Surrogate-model predictions

| Formula | Symmetry | Case | Functional | Remark | Result |
|---|---|---|---|---|---|
| alpha-Al2O3 | R-3c | C on Al's site next to Li on Al's site | ML-predicted HSE | shallow levels aren't counted | (5−/3−) defect level above the top of the valence band 6.78 eV |
| wurtzite GaN | P63mc | As on N's site next to N on Ga's site | estimated HSE | - | complex binding energy for As_N^0 + N_Ga^2+ → (As_N-N_Ga)^2+ (positive if bound) 1.95 eV |
| 3C-SiC | F-43m, #216 | interstitial F atom paired with a Ge-on-Si substitution | ML-HSE | - | complex binding energy for Fermi energy at the conduction band edge (positive if bound) -0.02 eV |
| ZrO2 | P42/nmc | Be migration by the interstitial mechanism, tetragonal, charge +2 | ML-estimated HSE | - | migration barrier 0.93 eV |
| HfO2 | Pca21 | Sc on Hf's site next to interstitial Cu | surrogate HSE | shallow levels aren't counted | (+/2+) defect level above the top of the valence band 0.75 eV |
| zinc blende GaP | F-43m, #216 | Si-on-Ga substitution paired with a Ca-on-Ga substitution | ML-predicted HSE | - | complex binding energy for neutral pair from neutral constituents (positive if bound) 2.7 eV |
| zinc-blende GaAs | F-43m | Br on As's site next to Se on As's site | ML-estimated HSE | shallow levels aren't counted | (+/3+) defect level above the top of the valence band 0.73 eV |
| wurtzite ZnO | P6_3mc, #186 | Ti diffusing interstitially, q = +2 | estimated r²SCAN | - | migration barrier 1 eV |
| fluorite CaF2 | - | W-on-Ca substitution paired with a Sn-on-Ca substitution | ML-estimated HSE | shallow levels aren't counted | (0/+) defect level above the top of the valence band 6.47 eV |
| α-quartz GeO2 | - | Ge vacancy paired with a Na-on-Ge substitution | ML-predicted HSE | - | complex binding energy for Na_Ge^2- + V_Ge^0 → (Na_Ge-V_Ge)^2- (positive if bound) 2.69 eV |
| bixbyite In2O3 | Ia-3, #206 | Ga-on-In substitution paired with a Ca-on-In substitution | surrogate HSE | - | complex binding energy for neutral pair from neutral constituents (positive if bound) 0.36 eV |
| beta-Ga2O3 | C2/m, #12 | C-on-O substitution paired with a C-on-Ga substitution | ML-estimated HSE | - | complex binding energy for Fermi energy at the conduction band edge (positive if bound) 3.17 eV |
| alpha-quartz SiO2 | P3221 | Be on Si's site next to F on O's site | ML-HSE | - | complex binding energy for Be_Si^0 + F_O^+ → (Be_Si-F_O)^+ (positive if bound) 1.67 eV |
| HfZrO4 | Pc, #7 | Ti-on-Hf substitution paired with a P-on-Hf substitution, an ordered alloy | surrogate HSE | - | complex binding energy for neutral pair from neutral constituents (positive if bound) 1.16 eV |
| diamond-cubic Ge | - | Ge interstitial paired with an interstitial Cl atom | surrogate HSE | shallow levels aren't counted | (0/+) defect level above the top of the valence band 0.72 eV |
| bulk 2H-WSe2 | P6_3/mmc, #194 | H diffusing interstitially, q = -1 | ML-predicted r²SCAN | - | migration barrier 0.87 eV |
| w-AlN | - | As-on-N substitution paired with an As-on-N substitution | surrogate HSE | shallow levels aren't counted | (2+/3+) defect level above the top of the valence band 0.29 eV |
| zinc blende SiGe | - | interstitial K atom paired with a P-on-Si substitution, an ordered alloy | estimated HSE | - | complex binding energy for Fermi energy at mid-gap (positive if bound) -0.34 eV |
| rutile SnO2 | P42/mnm | Lu on Sn's site next to Y on Sn's site | ML-HSE | shallow levels aren't counted | (−/0) defect level below the bottom of the conduction band 1.84 eV |
| diamond cubic Si | - | interstitial vanadium atom paired with a C substitutional | estimated HSE | shallow levels aren't counted | (0/+) defect level above the top of the valence band 0.79 eV |
| zircon-type HfSiO4 | - | In-on-Si substitution paired with a Ba-on-Hf substitution | ML-HSE | shallow levels aren't counted | (+/2+) defect level below the bottom of the conduction band 7.06 eV |
| A-La2O3 | - | K-on-La substitution paired with a Br-on-O substitution | ML-estimated HSE | - | complex binding energy for neutral pair from neutral constituents (positive if bound) 4.4 eV |
| ZnS | F-43m | F migration by the vacancy mechanism, zinc-blende, on S's site, paired with a vacancy of S, charge +3 | surrogate r²SCAN | - | migration barrier 1.63 eV |
| 2H-MoS2 | P6_3/mmc, #194 | interstitial Co atom paired with a Mn-on-Mo substitution | ML-predicted HSE | - | complex binding energy for Mn_Mo^- + Co_i^+ → (Mn_Mo-Co_i)^0 (positive if bound) 0.7 eV |